ML estimates for real and hypothetical materials.

We ran ML-HSE06+D3 on Ag2 In2 Se3 Te1 (No. 5) and found that its predicted smallest valence-to-conduction band separation at the same k-point is 1.00 eV.
We ran ML-HSE06 on Mn2TeS (Pmn21) and found that its predicted smallest valence-to-conduction band separation at the same k-point is 2.51 eV.
When B1 Nb1 O6 Si1 (No. 15) is calculated with ML-r2SCAN, the predicted smallest valence-to-conduction band separation at the same k-point is 3.34 eV.
When C9H7FN2O4 (No. 4) is calculated with ML-HSE06, the predicted smallest valence-to-conduction band separation at the same k-point is 3.82 eV.
When SrAgAsS4 (I-4) is calculated with ML-HSE06, the predicted smallest valence-to-conduction band separation at the same k-point is 2.70 eV.
When Ce3 N5 Sc1 (No. 2) is calculated with ML-r2SCAN, the predicted smallest valence-to-conduction band separation at the same k-point is 1.34 eV.
When HCeSe4 (P4/nbm) is calculated with ML-r²SCANh, the predicted smallest valence-to-conduction band separation at the same k-point is 1.52 eV.
When Br2 Li1 O6 Tl1 (No. 15) is calculated with ML-HSE06, the predicted smallest valence-to-conduction band separation at the same k-point is 4.61 eV.
We ran ML-r²SCAN+rVV10 on Eu1 I6 Li4 (No. 167) and found that its predicted smallest valence-to-conduction band separation at the same k-point is 1.63 eV.
We ran ML-r²SCAN+U on Ba2CrV11O22 (Amm2) and found that its predicted smallest valence-to-conduction band separation at the same k-point is 0.39 eV.
We ran ML-HSE06 on PbTlSeF (P4/nmm) and found that its predicted smallest valence-to-conduction band separation at the same k-point is 1.55 eV.
We ran ML-HSE06 on C11H19TlN2Pd (No. 2) and found that its predicted smallest valence-to-conduction band separation at the same k-point is 4.19 eV.
When NaCdF3 (Pnma) is calculated with ML-r2SCAN, the predicted smallest valence-to-conduction band separation at the same k-point is 4.21 eV.
We ran ML-r²SCAN+rVV10 on Br1 Cl2 O1 Rb5 (No. 71) and found that its predicted smallest valence-to-conduction band separation at the same k-point is 1.23 eV.
We ran ML-r2SCAN on Zn2PdO4 (Imma) and found that its predicted smallest valence-to-conduction band separation at the same k-point is 0.60 eV.
When O5 S1 Sr2 (No. 12) is calculated with ML-r2SCAN, the predicted smallest valence-to-conduction band separation at the same k-point is 3.55 eV.
When Ce1 Cl6 Ni1 (No. 162) is calculated with ML-r²SCAN+U+rVV10, the predicted smallest valence-to-conduction band separation at the same k-point is 1.59 eV.
We ran ML-HSE06 on ordered Mg0.5Cd0.5Cl2 (No. 14) and found that its predicted smallest valence-to-conduction band separation at the same k-point is 5.34 eV.
When Fe1 K2 O12 Te3 (No. 166) is calculated with ML-r2SCAN, the predicted smallest valence-to-conduction band separation at the same k-point is 0.48 eV.
When Cu5 Ni3 O10 Ti1 (No. 12) is calculated with ML-r²SCAN+rVV10, the predicted smallest valence-to-conduction band separation at the same k-point is 0.59 eV.
When Al2 Ga1 Mo2 Se13 Y3 (No. 149) is calculated with ML-HSE06+D3, the predicted smallest valence-to-conduction band separation at the same k-point is 1.27 eV.
We ran ML-HSE06 on KAuF4 (I4/mcm) and found that its predicted smallest valence-to-conduction band separation at the same k-point is 4.68 eV.
When Ag1 B1 Se3 Zn1 (No. 82) is calculated with ML-HSE06, the predicted smallest valence-to-conduction band separation at the same k-point is 2.46 eV.
We ran ML-r²SCAN+rVV10 on H6 Ir1 Na1 Pb1 (No. 216) and found that its predicted smallest valence-to-conduction band separation at the same k-point is 2.61 eV.
We ran ML-HSE06 on Tb4MgBeTe8 (I4/mmm) (remark: 4f levels left out) and found that its predicted smallest valence-to-conduction band separation at the same k-point is 0.91 eV.
We ran ML-r²SCAN+U on Ca1 Cu1 O14 P4 V1 (No. 3) and found that its predicted smallest valence-to-conduction band separation at the same k-point is 1.07 eV.
We ran ML-r2SCAN on Mg5CN2 (R-3m) and found that its predicted smallest valence-to-conduction band separation at the same k-point is 1.41 eV.
We ran ML-r²SCAN+rVV10 on WO2F2 (Cc) and found that its predicted smallest valence-to-conduction band separation at the same k-point is 3.47 eV.
When CsIn3Cl8 (P-3m1) is calculated with ML-r²SCAN+rVV10, the predicted smallest valence-to-conduction band separation at the same k-point is 3.02 eV.
We ran ML-HSE06 on Cl18 Mo1 Na1 Rb2 Th2 (No. 15) and found that its predicted smallest valence-to-conduction band separation at the same k-point is 1.56 eV.
We ran ML-HSEsol on F1 Fr1 Ga1 O4 P1 (No. 143) and found that its predicted smallest valence-to-conduction band separation at the same k-point is 6.31 eV.
We ran ML-HSE06 on Cd1 O3 Ra1 (No. 11) and found that its predicted smallest valence-to-conduction band separation at the same k-point is 2.80 eV.